Estimates, from a fitted model

# ML-estimated forbidden gap [eV]; ML-estimated thermal conductivity [W/(m K)]; ML-estimated Debye temperature [kelvins]
Li15CuTe6Cl5 | 2.97 1.0 267
Cd<sub>0.4</sub>Cu<sub>0.6</sub>I (cadmium copper iodide) | 2.84 0.8 135
Cs<sub>2</sub>AgBiI<sub>0.1</sub>Br<sub>5.9</sub> | 2.16 0.34 136
Ti<sub>0.03</sub>Sn<sub>0.97</sub>O<sub>2</sub> (titanium tin oxide) | 3.89 56 555
CuBiGe<sub>0.3</sub>OS<sub>0.7</sub> | 0.88 0.8 225
In0.04Ga0.96Sb | 0.66 14 266
Ca<sub>2</sub>MnOsO<sub>6</sub> (calcium manganese osmium oxide) | 0.52 3.1 442
O3.9Ge0.1 | 3.20 2.2 222